| Formula | Space group | Functional | Remark | Estimated band gap [eV] |
|---|---|---|---|---|
| In2Al3YP6 | I-4 | ML-GW (G0W0@r2SCAN) | - | 2.43 |
| Ga3InRb9B3S15 | P2 | ML-HSE06 with spin-orbit coupling | - | 3.51 |
| Ir32PtBa3O56 | P1 | ML-HSE06 | - | 1.33 |
| In2(CN2)3 | R-3c | ML-DD-r2SCANH | - | 4.59 |
| K3P4 | R-3c | ML-HSE06 | - | 1.54 |
| Ti2Mg3HfO9 | C222_1 | ML-DD-RSH-CAM with spin-orbit coupling | - | 5.98 |
| CdCs2Br3Cl | Immm | an ML model of an optimally tuned hybrid with spin-orbit coupling | - | 5.25 |
| Al5Mg3BiTe9 | Pm | ML-HSE06 | - | 1.81 |
| CeLaAsO2 | I4mm | ML-PBE0 | - | 1.09 |
| Nb3O | R-3c | ML-HSE06 | - | 0.00 |
| Zn4Te2As2Se3O2 | P1 | ML-GW (G0W0@HSE06) | - | 2.30 |
| MgFeNi2C | C2/m | ML-HSE06 | - | 0.00 |
| AlCr | P6_3mc | ML-HSE06 | - | 0.00 |
| Ni2BaKSb2F15 | C2/c | ML-HSE06 | - | 4.26 |
| As2Te5 | Cmcm | ML-HSE06 | - | 0.00 |
| CaNa3Fr4SbSe3 | P-1 | ML-HSE06 | - | 1.62 |
| Ca2CuInSe4 | Cmcm | ML-HSE06 | - | 1.32 |
| Au3Pd5NiCs3 | P2_1 | ML-HSE06 | - | 0.08 |
| Ba2NdN2 | P-3m1 | ML-HSE06 | 4f levels left out | 0.00 |
| Mn6SiW2O14 | P1 | ML-HSE06 | - | 2.79 |
| TaNbWMo3 | P21/m | ML-HSE06 | - | 0.00 |
| Na4Ti3O8 | R-3m | ML-HSE06 | - | 4.21 |
| CuNi4O5 | C2/m | ML-HSE06 | - | 3.20 |
| Ni4Y2SiGe3 | P-4m2 | ML-HSE06 | - | 0.00 |
| sodium phosphanide | P1 | ML-HSE06 | - | 3.08 |
| Au6Tl3CsS5 | P-1 | ML-HSE06 | - | 2.00 |
| FeNb2O4 | R3m | ML-G0W0 with spin-orbit coupling | - | 0.67 |
| ZnCd2HgMg4Sb16 | R3 | ML-HSE06 | - | 1.02 |
| U2Co3O8 | Pnnm | ML-HSE06 | - | 2.89 |
| Ga2MgTe2Se2 | Cccm | ML-HSE06 | - | 1.74 |
| SeCuS | P1 | ML-HSE06 | - | 0.00 |
| Be7ZnSn8Sb16 | I-4 | ML-HSEsol | - | 0.63 |